A fitted model's guesses for known or invented materials (not calculations).

Ni9AlB2 [P4/mmm] was studied in ML-DFT (r2SCAN), where its absorption of a small sphere in water (400 to 700 nm) equals 16.4 μm²/μm³. Within ML-DFT (r2SCAN), HfYNi4 [F-43m] is found to have an absorption of a small sphere in water (400 to 700 nm) of 14.8 μm²/μm³. Within ML-DFT (r2SCAN), Ti6HfTe2 [P-62m] is found to have an absorption of a small sphere in water (400 to 700 nm) of 14.3 μm²/μm³. Ba2Ti2NiSe10 [C2/m] was studied in ML-r²SCAN+rVV10, where its absorption of a small sphere in water (400 to 700 nm) equals 13.5 μm²/μm³.